Rough figures, taken from calculations and perturbed at random

polar orthorhombic HfO2 (Pca2_1), Y_Hf–C_O pair by approximate DFT-HSE06 => transition level below conduction band (0/-1) 3.07 eV